Estimates for ideal, clean interfaces

With ML-r2SCAN+rVV10, we obtain for Fm-3m Ir(111) on I4/mcm Mo5Ge3(110) an interface separation energy of 4.7 J m⁻².
With ML-r2SCAN+rVV10, we obtain for a Ti5Te4(100) [I4/m]/MgBr2(0001) [P-3m1] junction (remark: this method failed a lab check: work of separation) an interface separation energy of 0.1 J m⁻².
With ML-r2SCAN+rVV10, we obtain for I4/m Zr5Te4(100) on Pa-3 PdSb2(110) an interface separation energy of 1.3 J m⁻².
Calculations on a TiN(100) [Fm-3m]/ZrRh3(110) [Pm-3m] junction with ML-r2SCAN+rVV10 yield an interface separation energy of 2.8 J m⁻².